- Ba2OTe(001) (P4/nmm)/magnesium silicon arsenide (100) (I-42d) heterointerface, lattice match 2: ML-r²SCAN+rVV10 with HSE06 band edges valence offset (film less substrate) -0.5 eV
- AgIn–alumina interface, interfacial oxygen 2 nm⁻²: ML-DFT (r2SCAN) (remark: a learned potential made the glass; this method failed a lab check) effective work function 4.7 eV
- Ba2Sc2Se5 [Pnma], temperature: 300: ML-DFT (r2SCAN) mean lattice thermal conductivity with one isotope of each element at 300 K by the Boltzmann equation in r2SCAN 1.2 W/(m K)
- LaMn3Ga4O12 [Im-3, cubic]: ML-r²SCAN+U predicted band gap 3.0 eV
- W4Ge3 [Pc], (10-1) surface: ML-DFT (r2SCAN) surface energy 1.6 J/m2
- a-As0.4Te0.3S0.19Ge0.11: ML-r²SCAN+rVV10 (remark: a learned potential made the glass) Young's modulus 21 GPa
- Fr2Mo2O7 [P-1, triclinic], P_Fr: ML-r²SCAN with HSE06 band edges (remark: further charges may be stable) transition level above valence band (0/-1) 4.6 eV
- Ba8Bi5At [I-4, tetragonal], (101) slab, from the bulk band edges: ML-hybrid DFT (HSE06) ionization energy 3.3 eV
- In0.0625Ga0.9375As/In0.0625Al0.9375As on GaAs(001): ML-HSE06 + spin-orbit coupling (remark: this method failed a lab check) electron barrier from the first layer into the second 0.2 eV
- La4TiSeS2 [P2/m]: ML-r²SCAN+rVV10 bulk modulus 69 GPa
- film of tantalum dioxide (101) (P42/mnm) on silver zinc tin sulfide (103) (I-42m): ML-r²SCAN+rVV10 with HSE06 band edges (remark: this method failed a lab check) electron barrier 0.2 eV
- V6Cr2Ga [C2/m, monoclinic], (20-1) slab: ML-DFT (r2SCAN) work function 4.1 eV
- NaLaNiWO6 [P21/m, monoclinic], (001) slab, from the bulk band edges: ML-r²SCAN+U ionization energy 5.3 eV
- Y6In2Se3S9 [Cmc21, orthorhombic]: ML-hybrid DFT (HSE06) electronic permittivity 6.2
- Zr2Be5Zn6P10 [Cc, monoclinic], temperature: 300: ML-r²SCAN+rVV10 mean lattice thermal conductivity with one isotope of each element at 300 K by the Boltzmann equation in r2SCAN 5 W/(m K)
- RbGeF3 [R3m, rhombohedral], (0001) slab: ML-DFT (r2SCAN) surface energy 0.1 J/m2